{"compound": "film of tetragonal Pt2Si(101) on orthorhombic PdP2O6(210)", "method": "ML-r²SCAN+rVV10", "remark": "this method failed a lab check", "ideal work of separation (W_sep) [J/m^2]": 1.2}